None of the values below was calculated or measured; each is a machine-learned estimate of what the named method would yield. Some random noise has been added.

Evaluating the energy of segregation (dopant at the optimal interface site minus dopant in the semiconductor) for YZn on Si(110) with interstitial Al at the interface (remark: an idealized interface) with ML-estimated r2SCAN gives -1.9 eV.
The bulk-to-interface transfer energy (dopant energy at the best interface site minus that in the semiconductor) that ML-estimated r2SCAN assigns to Se occupying one Si site at the interface that Si(001) forms with ScIn3 (remark: an idealized interface) is about -3.0 eV.
Question: For interstitial Mo at the plane of contact between IrO2 (rutile type) and Si(111) (remark: an idealized interface), what is the segregation energy (negative when the best interface site is more stable than a site inside the semiconductor) in ML-estimated r2SCAN? Answer: -2.10 eV.
The predicted interface segregation energy (lowest-energy interface site minus semiconductor bulk site) for the Mn interstitial located at the Si(001)/HfMo2 boundary (remark: an idealized interface), using ML-estimated r2SCAN, is -2.56 eV.
The ML-estimated r2SCAN result for the interface segregation energy of the Mo interstitial at the Os/Ge(111) interface (remark: an idealized interface) is about -1.9 eV.
At the ML-estimated r2SCAN level, the segregation energy per atom (most stable interface position minus a position inside the semiconductor) for the amorphous La0.6Al0.4O1.5/Ge(001) interface with an interstitial Li atom (remark: an idealized interface; a learned potential made the glass) is -2.2 eV.
Entry for Zn occupying one Si site at an interface site in the amorphous SnO2/Si(001) stack (remark: an idealized interface; a learned potential made the glass): ML-estimated r2SCAN minimum segregation energy (interface minus semiconductor interior, at the most favourable site) = -1.3 eV.
In ML-estimated r2SCAN, the segregation energy (minimum dopant energy over interface sites minus its energy within the semiconductor) associated with the CaGe2/Si(111) heterointerface hosting a substitutional Zn atom (remark: an idealized interface) is -0.96 eV.
Next is one vanadium atom in an interstitial position at the interface of TaRh3 (relaxed from COD 1537859) on Si(110) (remark: an idealized interface), where ML-estimated r2SCAN puts the interfacial segregation energy (energy at the preferred interface site, taking the semiconductor interior as zero) at -2.38 eV.
The ML-estimated r2SCAN prediction for the segregation energy (negative when the best interface site is more stable than a site inside the semiconductor) of Be on a host lattice site at an interface site in the TaGe2 (CrSi2 type)/Si(110) stack (remark: an idealized interface) is -1.7 eV.
Method: ML-estimated r2SCAN; property: segregation energy (dopant energy at the best interface site minus that inside the semiconductor); structure: the La5Si3/Ge(001) heterointerface hosting Sb occupying one Ge site (remark: an idealized interface); value: -1.37 eV.
We consider Ga at a site normally held by Ge at the interface that Ge(001) forms with amorphous Ho0.7Si0.3O1.41N0.16 (remark: an idealized interface; a learned potential made the glass), for which the ML-estimated r2SCAN energy of segregation (dopant at the optimal interface site minus dopant in the semiconductor) is 0.0 eV.
For a system consisting of Zn on the Si sublattice in the interfacial region of Sr/Si(110) (remark: an idealized interface), the ML-estimated r2SCAN dopant segregation energy is -1.53 eV.
For Ta3Sn (relaxed from COD 4123983) on Si(111) with interstitial C at the interface (remark: an idealized interface), the segregation energy (final minus initial energy as the dopant leaves the semiconductor interior for the best interface site) at the ML-estimated r2SCAN level of theory is -2.3 eV.
When substitutional Al at the Si(110) face beneath a layer of Os (remark: an idealized interface) is treated with ML-estimated r2SCAN, the segregation energy (best interface site versus semiconductor bulk, negative values favour pile-up) is about -1.47 eV.
The table lists the ML-estimated r2SCAN dopant segregation energy (positive if the dopant prefers the semiconductor interior to every interface site) for a single Ti interstitial at the interface of Pd on Si(111) (remark: an idealized interface) as about -1.4 eV.
When interstitial Al placed at the Ir-on-Ge(001) interface (remark: an idealized interface) is treated with ML-estimated r2SCAN, the interface segregation energy is about -3.3 eV.
